crystal  space group  method  optical permittivity ε_opt
Bi2MoO6  Aea2, orthorhombic  ML-HSE06  5.40
LiScPtSi  F-43m, cubic  ML-HSE06  15.6
La2AgP2O  C2/m, monoclinic  ML-r²SCAN and HSE06  10.2
ZnAs2  C2/c, monoclinic  ML-r²SCAN  13.4